Values estimated by a neural network (not calculations)

At the ML-r2SCAN meta-GGA level, monoclinic Ba8Ni2Cu (C2/m, monoclinic) shows a light transmittance τ_v of a 10 nm layer of 41 %.
According to ML-r2SCAN meta-GGA, Zr2MnPt9 (P4/mmm) has a light transmittance τ_v of a 10 nm layer of 11 %.
According to ML-r2SCAN meta-GGA, MgNi3GePt3Rh (P-62m) has a light transmittance τ_v of a 10 nm layer of 21 %.
At the ML-r2SCAN meta-GGA level, orthorhombic Zr2NbSi4Ni4 (Cmce, orthorhombic) shows a light transmittance τ_v of a 10 nm layer of 23 %.
At the ML-r2SCAN meta-GGA level, orthorhombic Sc3Ag3Pt8 (Immm, orthorhombic) shows a light transmittance τ_v of a 10 nm layer of 19 %.
At the ML-r2SCAN meta-GGA level, Hf3Si5 (Cmcm) shows a light transmittance τ_v of a 10 nm layer of 18 %.
According to ML-r2SCAN+rVV10, CaSm5Bi6 (C2/m) has a light transmittance τ_v of a 10 nm layer of 40 %.
According to ML-r2SCAN meta-GGA, monoclinic U4Fe3Si4Ni3 (Pm, monoclinic) has a light transmittance τ_v of a 10 nm layer of 20 %.